Rough figures, taken from calculations and perturbed at random

α-quartz SiO$_2$ in P3$_2$21, complex of C on the Si site and a native O interstitial (C$_{Si}$–O$_{i}$)
functional: approximate hybrid DFT (HSE06)
remark: C_Si–O_i(-2) is lower with its parts further apart
transition level (0/−2) above E$_v$: 4.57 eV

ordered Hf$_{0.5}$Zr$_{0.5}$O$_2$ in Pc, complex of an O vacancy and an O vacancy (V$_{O}$–V$_{O}$), an ordered alloy
functional: approximate hybrid DFT (HSE06)
transition level (+4/+2) above E$_v$: 3.69 eV

monoclinic HfO2 in P21/c, Ta on Hf's site next to Zr on Hf's site
functional: approximate hybrid DFT (HSE06)
acceptor ionization energy (0/−1): 5.41 eV

α-Al$_2$O$_3$ in R$\bar{3}$c, complex of Si on the Al site and Zr on the Al site (Si$_{Al}$–Zr$_{Al}$)
functional: approximate hybrid DFT (HSE06)
transition level (+2/0) above E$_v$: 5.21 eV

wurtzite AlN in P63mc, Y on Al's site next to a vacancy of Al
functional: approximate hybrid DFT (HSE06)
remark: Y_Al–v_Al can rearrange into a lower defect
triple acceptor level (−2/−3) above E$_v$: 3.76 eV

4H-SiC, complex of Cl on the C site and Si on the C site (Cl$_{C}$–Si$_{C}$)
functional: approximate hybrid DFT (HSE06)
acceptor ionization energy (0/−1): 2.41 eV